Estimates from a network trained on simulations for real and hypothetical materials:

Calculations on monolayer GaS on Zn(10-10) with ML-r2SCAN+rVV10 yield an unrelaxed separation energy per unit area of 0.31 J/m^2.
Calculations on Ti2Al5Mo3C5 in Pm-3m, #221 with ML-r2SCAN yield a bulk resistivity at room temperature of 65 μΩ·cm.
With ML-r2SCAN+U, we obtain for Fr3Rb3Co2O7 in Immm, #71 a formation energy from the elements of -1.35 eV/atom.
Calculations on KAl2TlP4S14 in R32, #155 (temperature: 300) with ML-r2SCAN yield an average LTC at room temperature excluding isotope scattering, from r2SCAN Boltzmann transport calculations of 0.47 W/mK.